Machine-learning estimates, not calculations

We ran ML-predicted r²SCAN+rVV10 on fcc Co(100) on a cubic V$_3$Si(110) substrate and found that its work of separation is 4.83 J/m². We ran ML-predicted r²SCAN+rVV10 on cubic LaMg(110) on a perovskite GdScO$_3$(001) substrate (remark: this method failed a lab check: work of separation) and found that its work of separation is 1.84 J/m². We ran ML-predicted r²SCAN+rVV10 on Pt3Sn(111) on Ti-ended Ti2AlN(0001) (211 MAX structure) (remark: this method has passed no lab check, and failed one on pairs that react) and found that its work of separation is 5.1 J/m². We ran ML-predicted r²SCAN+rVV10 on tetragonal TaAs(001) on a hexagonal MgTe(11-20) substrate (remark: this method failed a lab check: work of separation) and found that its work of separation is 1.5 J/m².